Sc5NiSi4 [P4/mmm] by ML-r2SCAN meta-GGA -> elastic constant (C13) 67 GPa
BaYIn2 [P4/mmm] by ML-r2SCAN meta-GGA -> elastic constant (C13) 34 GPa
Au6Zn2Sn3B2 [P-62m] by ML-r2SCAN meta-GGA -> elastic constant (C13) 75 GPa
Sc4AuRhIr2 [R-3m] by ML-r2SCAN meta-GGA -> elastic constant (C13) 115 GPa
Hf3V8Al [R3m] by ML-r2SCAN meta-GGA -> elastic constant (C13) 99 GPa
RaScAl6Ir7Pt [P4/mmm] by ML-r2SCAN meta-GGA -> elastic constant (C13) 88 GPa
Mg5Rh4Pd2 [P-1] by ML-r2SCAN meta-GGA -> elastic constant (C13) 81 GPa
CsNbN2 [Pnma] by ML-r2SCAN meta-GGA -> elastic constant (C13) 41 GPa